## V in Im-3m, dilute Mo solute
ML-r2SCAN results
heat of solution from its element: -0.3 eV

## TiCr2 on CdTe(110)
ML-r2SCAN with HSE06 band edges results
remark: this method failed a lab check
electron barrier: -0.1 eV

## Zn2MgCs2Si2H10 in P-3
ML-r2SCAN results
electronic permittivity by r2SCAN: 3.6

## amorphous SiO2/HfO2 with a mixed-oxide dipole layer (50% U, 50% P)
ML-r2SCAN results
remark: a learned potential made the glass; this method failed a lab check; the HfO2 is largely crystalline
threshold shift: -0.44 V

## O-terminated diamond(111) contacted by Rh2Sb
ML-r2SCAN with HSE06 band edges results
remark: this method failed a lab check
electron barrier: 3.9 eV

## ZrGa4O8 in C2/c, (310) surface
ML-r2SCAN results
surface energy: 1.2 J/m²

## bilayer ThNbSe4
ML-r2SCAN+rVV10 results
remark: this method failed a lab check
work of separation: 0.31 J/m²

## amorphous silicon hafnium oxide (Hf/(Si+Hf) = 0.45)
ML-r2SCAN+rVV10 results
remark: a learned potential made the glass
formation energy: -3.3 eV/atom